Machine-learning estimates, not calculations

compound & functional & remark & work of separation [J/m²] \\
\hline
Ni₃B (011) with a ScS (100) overlayer & estimated r²SCAN+rVV10 & - & 2.51 \\
P-3m1 Ti2O(0001) on P21 HfZrO4(001) [ferroelectric hafnia (100)] & estimated r²SCAN+rVV10 & this method failed a lab check: work of separation & 3.62 \\
P6/mmm YSi2(10-11) on Pm-3m Ti3InN(100) & estimated r²SCAN+rVV10 & - & 2.48 \\
Co₂FeAl (111) with a VN (100) overlayer & estimated r²SCAN+rVV10 & - & 3.48 \\
SrP (101̄0) with a LaSF (001) overlayer & estimated r²SCAN+rVV10 & - & 0.93 \\
W₂C (010) with a ThNi₂ (101̄0) overlayer & estimated r²SCAN+rVV10 & - & 5.19 \\
Rh (111)–Ta-terminated TaN (101̄2) (tungsten carbide type) interface & estimated r²SCAN+rVV10 & this method has passed no lab check, and failed one on pairs that react & 5.22 \\
Ca (111)–Al₂O₃ (112̄0) (corundum type) interface & estimated r²SCAN+rVV10 & this method failed a lab check: a work of adhesion's change between two substrates & 1.44 \\
cubic C (111) with a ThTe (110) overlayer & estimated r²SCAN+rVV10 & this method failed a lab check: work of separation & 3.68 \\
Ga (010)–α-MoB-structured MoB (112) interface & estimated r²SCAN+rVV10 & this method has passed no lab check, and failed one on pairs that react & 2.63 \\
I4/mmm Mn3Ga(001) on Fm-3m ZrB12(111) & estimated r²SCAN+rVV10 & - & 5.25 \\
Lu₂Sn₂O₇ (110) with a NbAs (001) overlayer & estimated r²SCAN+rVV10 & this method failed a lab check: work of separation & 2.12 \\
C2/m TaSb2(10-1) on P63/mmc Os(0001) & estimated r²SCAN+rVV10 & - & 2.5 \\
CdTe (100) with a Co₂FeSi (110) overlayer & estimated r²SCAN+rVV10 & this method failed a lab check: work of separation & 1.41 \\
Ge (100) with a RbTbS₂ (101̄1) overlayer & estimated r²SCAN+rVV10 & - & 0.7 \\
Ba (110)–rutile-structured IrO₂ (110) interface & estimated r²SCAN+rVV10 & this method has passed no lab check, and failed one on pairs that react & 3.47 \\